These calculated values have been blurred a little, so none is exact.

Density functional theory with approximate r²SCAN puts the E$_{seg}$ (from bulk Ge) for Be in place of Ge or Si at the interface of Ge on Si(110) (0.8×10¹⁴ per cm²) at about 0.15 eV.
The approximate r²SCAN number for the E$_{seg}$ (from bulk Ge) of Zn substituting for Ge at the interface between GaAs and the Ge(001) substrate (0.78×10¹⁴/cm²) is about -0.79 eV.
Checked the approximate r²SCAN segregation energy from bulk GaAs for the In-on-Al or In-on-Ga substitutional defect at the interface of Al$_{0.5}$Ga$_{0.5}$As on (001) GaAs (0.78×10¹⁴/cm²) and got 0.0 eV.
Q: What is the approximate HSE06 E$_{seg}$ (from bulk Ge) for C in place of Ge or Si at the interface of Ge on Si(001) (1.69×10¹⁴ per cm²)? A: -0.4 eV.
If approximate r²SCAN is used for Br in an interfacial interstitial site of the Ge-on-Si$_{0.25}$Ge$_{0.75}$(001) heterostructure (0.79×10¹⁴/cm²) (remark: the alloy is an ordered stand-in), the resulting segregation energy from bulk Si$_{0.25}$Ge$_{0.75}$ is 0.01 eV.
The approximate HSE06 data give the E$_{seg}$ (from bulk Si) for S in place of Ge or Si at the interface of Si0.75Ge0.25 on Si(110) (1.19×10¹⁴ per cm²) (remark: the alloy is an ordered stand-in) as -0.07 eV.
The predicted E$_{seg}$ (from bulk Ge) for O in an interfacial interstitial site of the Ge-on-Si(110) heterostructure (0.8×10¹⁴/cm²), using approximate r²SCAN, is -1.59 eV.
The approximate r²SCAN data give the E$_{seg}$ (from bulk Si) for N in place of Ge or Si at the interface of Si0.75Ge0.25 on Si(110) (1.19×10¹⁴ per cm²) (remark: another sort of site lies lower; the alloy is an ordered stand-in) as about -0.20 eV.
Applied to As replacing Ge or Si at the interface between Si$_{0.5}$Ge$_{0.5}$ and the Si(110) substrate (1.19×10¹⁴/cm²) (remark: the alloy is an ordered stand-in), approximate r²SCAN gives the E$_{seg}$ (from bulk Si) as 0.0 eV.
Property: E$_{seg}$ (from bulk Ge); system: Zn in place of Ge or Si at the interface of Ge on Si0.25Ge0.75(001) (0.79×10¹⁴ per cm²) (remark: the alloy is an ordered stand-in); approximate r²SCAN value: about 0.10 eV.
For InAs on GaSb(001) with H incorporated interstitially at the interface (1.33×10¹⁴/cm²), the approximate HSE06 segregation energy from bulk InAs is -0.1 eV.
When the Si-on-Al or Si-on-Ga substitutional defect at the interface of Al$_{0.5}$Ga$_{0.5}$As on (001) GaAs (1.56×10¹⁴/cm²) is treated with approximate HSE06, the segregation energy from bulk GaAs is about -0.04 eV.
System: Se in place of As at the interface of In0.5Al0.5As on In0.5Ga0.5As(001) (1.44×10¹⁴ per cm²); functional: approximate r²SCAN; segregation energy from bulk In$_{0.5}$Al$_{0.5}$As: about -0.14 eV.
